| Compound | Method | Remark | Density [g/cm³] |
|---|---|---|---|
| amorphous Ge76Ti24 oxide | ML-r2SCAN+rVV10 | a learned potential made the glass | 3.64 |
| amorphous B49Al33Zn18 oxide | ML-r2SCAN+rVV10 | a learned potential made the glass | 2.93 |
| amorphous Co87B9Mo4 | ML-DFT (r2SCAN) | a learned potential made the glass | 8.78 |
| glassy boron aluminum silicon oxynitride (B0.57Al0.22Si0.21O0.721N0.59) | ML-r2SCAN+rVV10 | a learned potential made the glass | 2.36 |
| glassy Se0.37Sb0.35Al0.28 | ML-r2SCAN+rVV10 | a learned potential made the glass | 4.74 |
| glassy Fe0.76Te0.2Al0.04 | ML-DFT (r2SCAN) | a learned potential made the glass | 7.17 |
| glassy hafnium tellurium oxide (Te/(Hf+Te) = 0.04) | ML-r2SCAN+rVV10 | a learned potential made the glass | 9.35 |
| melt-quenched amorphous Fe0.69Si0.14Ir0.1Nb0.07 | ML-DFT (r2SCAN) | a learned potential made the glass | 8.73 |
| glassy Ba0.86La0.1Si0.04Ox | ML-r2SCAN+rVV10 | a learned potential made the glass | 5.51 |
| amorphous Y83Si12Al5 oxide | ML-r2SCAN+rVV10 | a learned potential made the glass | 4.82 |
| amorphous Co60Nb27W13 | ML-DFT (r2SCAN) | a learned potential made the glass | 10.57 |
| glassy hafnium lanthanum tungsten oxynitride (Hf0.52La0.27W0.21O1.287N0.526) | ML-r2SCAN+rVV10 | a learned potential made the glass | 8.12 |
| amorphous Al72Ge20Si8 oxide | ML-r2SCAN+rVV10 | a learned potential made the glass | 3.48 |
| glassy Hf0.52Al0.25Zr0.23Ox | ML-r2SCAN+rVV10 | a learned potential made the glass | 7.30 |
| glassy Nb0.5Sn0.36Ti0.14Ox | ML-r2SCAN+rVV10 | a learned potential made the glass | 5.07 |
| glassy Te0.65As0.22Sn0.13 | ML-r2SCAN+rVV10 | a learned potential made the glass | 5.68 |